Learned estimates of DFT results for known or invented materials:

[ML-r²SCAN+rVV10] monolayer α-In2Se3 (tetrahedral In down) on TiN(100): unrelaxed interfacial cleavage energy = 0.6 J m-2
[ML-r²SCAN+rVV10] Pd(001)/BAs(110) (remark: this method failed a lab check): ideal work of separation = 2.9 J m-2
[ML-DFT (r2SCAN)] CaSi2O5 (P2_1/m): E_form = -3.1 eV/atom
[an ML model of the study of a defect (r²SCAN, against HSE06's band edges, with one trapped carrier's self-interaction removed)] In3AlP4 (P-43m), substitutional S on the Al site (remark: further charges may be stable): mid-gap defect formation energy in the most favourable chemical-potential limit = 3.0 eV
[ML-DFT (r2SCAN)] a-HfSiO4–TiZr interface (remark: a learned potential made the glass; this method failed a lab check): Φ_m,eff = 3.9 eV
[an ML model of a dielectric-dependent hybrid+SOC] β-Al0.75In0.5Ga0.75O3/β-Al1.5In0.5O3 on β-Al0.5Ga1.5O3(010) (remark: this method failed a lab check): valence band offset ΔE_v (positive if lower in β-Al1.5In0.5O3) = 0.3 eV
[ML-r²SCAN+rVV10] cubic CdF2(111)/orthorhombic Cu2HgSiSe4(010) stack (remark: this method failed a lab check): ideal work of separation = 0.4 J m-2
[ML-DFT (r2SCAN)] RbLaSn(CN2)4 (I-4): CBM effective mass = 1.1 mₑ
[ML-DFT (r2SCAN)] HfTaPt4 (C2/m), (20-1) slab: specific surface energy = 2.1 J m-2
[ML-r²SCAN+rVV10] FeIn3Ga8Sb12 (Cm): predicted energy gap = 0.1 eV
[ML-DFT (r2SCAN)] CsAg9In2 (I41/amd): predicted energy gap = 0.0 eV
[ML-DFT (r2SCAN)] BaGa2O4 (Ama2): predicted energy gap = 3.7 eV
[ML-r²SCAN+rVV10] In3SbO6 (P-1), (001) slab: valence band maximum below the vacuum level = 5.7 eV
[ML-r²SCAN+rVV10] Ca3GeIr2Se6O19 (P-1): elastic shear modulus = 32 GPa
[an ML model of the study of adsorption in HSE06 (starting from r²SCAN's structures)] Ti2AuSb3 (P-4m2), (001) slab: hybrid-DFT (HSE06) adsorption energy for *N = 0.7 eV
[ML-DFT (r2SCAN)] a-Al2O3–PtZr interface, with 2 O/nm² at the interface (remark: a learned potential made the glass; this method failed a lab check): Φ_m,eff = 3.9 eV
[ML-DFT (r2SCAN)] Ti6Sn2S (P-62m): E_form = -0.6 eV/atom
[ML-DFT (r2SCAN)] K3NaCr2O8 (P-3m1): E_form = -2.1 eV/atom
[ML-r²SCAN on a learned potential's paths] Y5Ga3 (C2/m), Y vacancy migration, path: the easiest: migration barrier E_m = 0.7 eV
[ML-DFT (r2SCAN)] MgZn4Cu2Si5Au3 (Fmm2): plasma frequency ω_p = 4.6 eV
[an ML model of a dielectric-dependent hybrid+SOC] SrSn0.75Ti0.25O3/PbHfO3 on CaZr0.5Ge0.5O3(001) (remark: this method failed a lab check): conduction band offset ΔE_c (positive if lower in SrSn0.75Ti0.25O3) = -1.0 eV
[ML-r²SCAN+rVV10] SrSO4 (I4_1/amd): predicted energy gap = 6.7 eV
[ML-r²SCAN+rVV10 with HSE06 band edges] I4/mcm W5Si3(110) on P-3m1 Ge2Sb2Te5(0001) (remark: this method failed a lab check): n-type SBH = 0.1 eV
[ML-HSE06+SOC] ZnCdSe (31.25% Zn)/InAlAs (43.75% In) heterostructure, strained to InP (001) (remark: this method failed a lab check): valence band offset ΔE_v (positive if lower in In0.4375Al0.5625As) = -0.5 eV